Estimates for ideal, clean interfaces

Crystal, Theory, Remark, Result
tantalum nitride (11-20) [P-62m] deposited on dititanium carbide (100) [Fd-3m], ML-predicted r2SCAN+rVV10, -, ideal work of separation (W_sep) 3.16 J m-2
cerium(111) deposited on bixbyite-type scandium oxide (110), ML-predicted r2SCAN+rVV10, this method failed a lab check: a work of adhesion's change between two substrates, separation work 1.58 J m-2
Zr2InN(0001) [P6_3/mmc] deposited on dizirconium silicide (101) [I4/mcm], ML-predicted r2SCAN+rVV10, -, ideal work of separation (W_sep) 3.13 J m-2
titanium aluminide (101) deposited on rutile-type osmium dioxide (101), ML-predicted r2SCAN+rVV10, "this method has passed no lab check, and failed one on pairs that react", separation work 4.78 J m-2
erbium arsenide (100) [Fm-3m] deposited on Ru4Si3(001) [Pnma], ML-predicted r2SCAN+rVV10, -, ideal work of separation (W_sep) 2.33 J m-2
PZT 50/50 (110) [I4mm] [perovskite (100)] deposited on thorium oxysulfide (001) [P4/nmm], ML-predicted r2SCAN+rVV10, -, ideal work of separation (W_sep) 0.98 J m-2
I4/mmm VNi3(112) on P-3m1 SrMg2Bi2(10-11), ML-predicted r2SCAN+rVV10, this method failed a lab check: work of separation, ideal work of separation (W_sep) 1.88 J m-2
barium titanate (100) [P4mm] deposited on cadmium fluoride (110) [Fm-3m], ML-predicted r2SCAN+rVV10, -, ideal work of separation (W_sep) 1.42 J m-2
lead(111) deposited on CrB-type vanadium monoboride (101), ML-predicted r2SCAN+rVV10, "this method has passed no lab check, and failed one on pairs that react", separation work 1.87 J m-2
Pa-3 CuS2(110) on P4/nmm BaHCl(101), ML-predicted r2SCAN+rVV10, this method failed a lab check: work of separation, ideal work of separation (W_sep) 0.62 J m-2
diiridium phosphide (111) [Fm-3m] deposited on titanium monoselenide (10-10) [P6_3/mmc], ML-predicted r2SCAN+rVV10, -, ideal work of separation (W_sep) 2.33 J m-2
ScRh3(110) [Pm-3m] deposited on Ba2ZrO4(001) [I4/mmm], ML-predicted r2SCAN+rVV10, this method failed a lab check: work of separation, ideal work of separation (W_sep) 1.21 J m-2